formula; method; remark; formation energy per atom [eV atom⁻¹]
amorphous Ge33Te59Se8; ML-r2SCAN+rVV10; a learned potential made the glass; 0.04
Co–Al–Ta–Fe metallic glass (45 at.% Co, 28 at.% Al, 16 at.% Ta and 11 at.% Fe); ML-r²SCAN; a learned potential made the glass; -0.12
amorphous P81Au16W3; ML-r²SCAN; a learned potential made the glass; 0.08
Co–Fe–Ta–B metallic glass (70 at.% Co, 20 at.% Fe, 5 at.% Ta and 5 at.% B); ML-r²SCAN; a learned potential made the glass; 0.07
amorphous silicon strontium oxynitride (Si₀.₉₁Sr₀.₀₉O₁.₇₇N₀.₀₉₃); ML-r2SCAN+rVV10; a learned potential made the glass; -2.88
amorphous indium tin zinc oxide (Sn/(In+Sn+Zn) = 0.36, Zn/(In+Sn+Zn) = 0.06); ML-r2SCAN+rVV10; a learned potential made the glass; -1.76
a-Zn₀.₄₇P₀.₂₇Al₀.₂₆Ox; ML-r2SCAN+rVV10; a learned potential made the glass; -2.40
amorphous Ge52Sn4Se44; ML-r2SCAN+rVV10; a learned potential made the glass; -0.09
amorphous Ni60Zr29Si11; ML-r²SCAN; a learned potential made the glass; -0.44
a-Te₀.₅₉Bi₀.₂₅Al₀.₁Hf₀.₀₆Ox; ML-r2SCAN+rVV10; a learned potential made the glass; -1.51
a-CH (atomic ratio C:H = 87:13, 2.516 g/cm3); ML-r2SCAN+rVV10; a learned potential made the glass; 0.50
Mo–Co–Ti–W metallic glass (52 at.% Mo, 34 at.% Co, 10 at.% Ti and 4 at.% W); ML-r²SCAN; a learned potential made the glass; 0.22
a-NbSiLaTaOx (Nb:Si:La:Ta = 81:9:6:4); ML-r2SCAN+rVV10; a learned potential made the glass; -2.92
amorphous Si75B17Mg8 oxide; ML-r2SCAN+rVV10; a learned potential made the glass; -2.90
a-Y₀.₅₁Lu₀.₄₁Ti₀.₀₈Ox; ML-r2SCAN+rVV10; a learned potential made the glass; -3.76
a-Co–Zn–B–Te (42 at.% Co, 9 at.% Zn, 37 at.% B and 12 at.% Te); ML-r²SCAN; a learned potential made the glass; 0.05